Machine-learning estimates, not calculations

- bixbyite In2O3, interstitially diffusing C with charge -2: ML-predicted HSE06 migration enthalpy 2.04 eV
- SiC (F-43m), interstitial In in charge state +3, 3C: estimated r2SCAN hopping barrier for long-range diffusion 3.29 eV
- GeO2 (P42/mnm), Ba hopping via vacancies, rutile, on Ge's site, paired with a vacancy of Ge, charge -6: ML-predicted r2SCAN kinetic barrier to long-range diffusion 2.69 eV
- CaF2 (Fm-3m), Sn migration by the interstitial mechanism, fluorite-type, charge +4: ML-predicted HSE06 migration energy 2.64 eV
- ZrO2, interstitial Ag atoms, q = 0, monoclinic: ML-estimated HSE06 kinetic barrier to long-range diffusion 1.9 eV
- SiGe (F-43m), interstitial Lu diffusion, ordered zinc-blende, charge +3: ML-predicted r2SCAN migration energy 1.61 eV